Throughout this document, values are a machine-learned model's estimates of what the named functional would produce, not calculations or measurements. Some random noise has been added.

For PbF2(111) coated with V(110), with nitrogen at 0.60 monolayer coverage at the boundary (remark: not checked against measurements), surrogate r2SCAN meta-GGA gives the interfacial work of separation as 0.3 J m-2.
Q: What is the surrogate r2SCAN+rVV10 relaxed film-substrate work of separation for an interface holding 0.38 ML of sulfur between Ta(110) and C-terminated Ti3AlC(111) (remark: this method has passed no lab check, and failed one on pairs that react)? A: 2.9 J m-2.
The surrogate r2SCAN+rVV10 functional places the separation energy per unit area (after relaxation, impurity kept on the side that minimizes the energy) for the Pd(001)/RuO2(100) junction incorporating hydrogen at 0.55 monolayer coverage (remark: this method has passed no lab check, and failed one on pairs that react) at 1.5 J m-2.
For reference, the surrogate r2SCAN+rVV10 relaxed film-substrate work of separation for an interface holding an amount of sulfur equivalent to 1/3 ML between Au(111) and SrO-terminated SrTiO3(001) (remark: this method failed a lab check: a work of adhesion's change between two substrates) is about 0.72 J m-2.
We consider La2SiO5(-101) covered first with an amount of titanium equivalent to 2/3 ML and then with Ag(111) (remark: this method failed a lab check: a work of adhesion's change between two substrates), for which the surrogate r2SCAN+rVV10 relaxed work of adhesion is 1.86 J m-2.
Turning to the interface between Zn(0001) and TaB(111) containing a sheet density of 1.1e15 chlorine atoms per cm² (remark: not checked against measurements), the surrogate r2SCAN meta-GGA relaxed interfacial work of separation amounts to 0.4 J m-2.
The surrogate r2SCAN meta-GGA prediction for the relaxed work of separation of the Rh(001)/BaWO4(001) interface after the addition of phosphorus at a dose of 9.5e14 cm^-2 (remark: not checked against measurements) is 0.2 J m-2.
Property: relaxed work of separation; system: La2SiO5(-101) covered first with a sheet density of 5.5e14 nitrogen atoms per cm² and then with In(101) (remark: this method failed a lab check: a work of adhesion's change between two substrates); surrogate r2SCAN+rVV10 value: about 0.8 J m-2.
Within the surrogate r2SCAN+rVV10 approximation, the relaxed separation work for the Co(0001)/rutile-structured TiO2(100) junction incorporating oxygen impurities at 2.5e14 cm⁻² (remark: this method failed a lab check: a work of adhesion's change between two substrates) takes the value 1.0 J m-2.
